ML-r²SCAN+rVV10 predicts that tetragonal LaGe2Te4 (I4/m) has a root-mean-square Fermi velocity of 4.20 ×10⁵ m/s.

ML-r2SCAN meta-GGA gives rhombohedral Y20Ru3N (R3) a root-mean-square Fermi velocity of 1.34 ×10⁵ m/s.

ML-r2SCAN meta-GGA gives tetragonal Sc3Rh4Cu (P4/mmm) a root-mean-square Fermi velocity of 5.60 ×10⁵ m/s.

ML-r2SCAN meta-GGA gives trigonal Nb5Cr6Ag (P-3m1) a root-mean-square Fermi velocity of 2.55 ×10⁵ m/s.

ML-r2SCAN meta-GGA predicts that cubic GdCd (Pm-3m) has a root-mean-square Fermi velocity of 4.78 ×10⁵ m/s.

ML-r2SCAN meta-GGA predicts that SrCu3Si2 (C2/m) has a root-mean-square Fermi velocity of 5.63 ×10⁵ m/s.

ML-r2SCAN meta-GGA gives monoclinic Ac8Rh5 (C2/m) a root-mean-square Fermi velocity of 3.42 ×10⁵ m/s.

ML-r2SCAN meta-GGA predicts that hexagonal Ca5Sb3O (P63/mmc) has a root-mean-square Fermi velocity of 3.73 ×10⁵ m/s.

ML-r2SCAN meta-GGA gives trigonal Sc4HfSiN4 (P-3m1) a root-mean-square Fermi velocity of 5.41 ×10⁵ m/s.

ML-r2SCAN meta-GGA predicts that hexagonal La2Rh2Bi (P6/mmm) has a root-mean-square Fermi velocity of 4.02 ×10⁵ m/s.

ML-r2SCAN meta-GGA predicts that Mn3LaY2Cu6O14 (Fmm2) has a root-mean-square Fermi velocity of 2.74 ×10⁵ m/s.

ML-r2SCAN meta-GGA predicts that orthorhombic CuPtMg6 (Fmmm) has a root-mean-square Fermi velocity of 10.0 ×10⁵ m/s.